ML-r2SCAN predicts that ScNbSi (P4/nmm, no. 129) has a ratio of bulk to shear moduli (K/G) of 2.66. ML-r2SCAN predicts that Y2AgBi3In4 (P-4m2, no. 115) has a ratio of bulk to shear moduli (K/G) of 4.14. ML-r2SCAN gives Zn2Pt9In (P4/mmm, no. 123) a ratio of bulk to shear moduli (K/G) of 3.15. ML-r2SCAN predicts that CoPt(CN)6 (Fm-3m, no. 225) has a ratio of bulk to shear moduli (K/G) of 3.73.